Rough figures, taken from calculations and perturbed at random.

At the approximate DFT-r2SCAN level, the lowest energy found at a separation of 3.73 Å relative to the nearest-neighbor pair (charge state 0) for a W–C defect pair (W_Hf–C_O) in monoclinic HfO2 (remark: C_O–W_Hf can rearrange into a lower defect) is 3.50 eV.
Going by approximate DFT-r2SCAN, the lowest energy found at a separation of 3.64 Å relative to the nearest-neighbor pair (charge state +4) for a vacancy–Ti defect pair (V_O–Ti_Mg) in MgO (No. 225) (remark: Ti_Mg–v_O(+4) may not be converged) should be -0.62 eV.
In the case of a Sn–F defect pair (Sn_Ga–F_O) in monoclinic Ga2O3, the lowest energy found at a separation of 3.53 Å relative to the nearest-neighbor pair (charge state +2) from approximate DFT-r2SCAN is about -0.1 eV.
In this work, the lowest energy found at a separation of 4.77 Å relative to the nearest-neighbor pair (charge state -1) for a Mg–F defect pair (Mg_Hf–F_O) in ZrHfO4 (No. 7, ordered alloy structure) at the approximate DFT-r2SCAN level is 0.49 eV.
As for Be on Ga's site next to Si on Ga's site in β-Ga2O3 (C2/m), the lowest energy found at a separation of 4.34 Å relative to the nearest-neighbor pair (charge state 0) with approximate DFT-r2SCAN comes out at about 0.07 eV.
The approximate DFT-r2SCAN lowest energy found at a separation of 4.76 Å relative to the nearest-neighbor pair (charge state -2) for N on O's site next to N on O's site in rutile SnO2 (P42/mnm) is -0.16 eV.
The lowest energy found at a separation of 4.64 Å relative to the nearest-neighbor pair (charge state +3) that approximate DFT-r2SCAN assigns to a vacancy–F defect pair (V_O–F_O) in c-In2O3 is about -0.34 eV.
The lowest energy found at a separation of 4.53 Å relative to the nearest-neighbor pair (charge state +1) that approximate DFT-r2SCAN assigns to a Ti–F defect pair (Ti_Hf–F_O) in HfSiO4 (No. 141) is 0.6 eV.
For an O–B defect pair (O_N–B_Si) in sinoite (Si2N2O), the lowest energy found at a separation of 3.9 Å relative to the nearest-neighbor pair (charge state 0) expected from approximate DFT-r2SCAN is 1.3 eV.
Checked the approximate DFT-r2SCAN lowest energy found at a separation of 4.54 Å relative to the nearest-neighbor pair (charge state +1) for a Zn–F defect pair (Zn_Ga–F_N) in α-GaN and got 0.64 eV.
The value we adopt for the approximate DFT-r2SCAN lowest energy found at a separation of 5.02 Å relative to the nearest-neighbor pair (charge state -1) of a F–Ca defect pair (F_O–Ca_Zr) in monoclinic ZrO2 (No. 14) is about 0.87 eV.
The predicted lowest energy found at a separation of 4.7 Å relative to the nearest-neighbor pair (charge state -1) for C on As's site next to In on Ga's site in zinc-blende GaAs (F-43m), using approximate DFT-r2SCAN, is 0.2 eV.
In the case of an Y–F defect pair (Y_Zr–F_O) in baddeleyite (ZrO2), the lowest energy found at a separation of 4.57 Å relative to the nearest-neighbor pair (charge state 0) from approximate DFT-r2SCAN is about 0.4 eV.
Modelling a Sb–As defect pair (Sb_Si–As_Si) in diamond cubic Si (No. 227) with approximate DFT-r2SCAN, one finds that the lowest energy found at a separation of 3.85 Å relative to the nearest-neighbor pair (charge state +2) is about -0.26 eV.
The lowest energy found at a separation of 2.95 Å relative to the nearest-neighbor pair (charge state -1) that approximate DFT-r2SCAN assigns to B on C's site next to Ge on C's site in C (Fd-3m) is -1.21 eV.
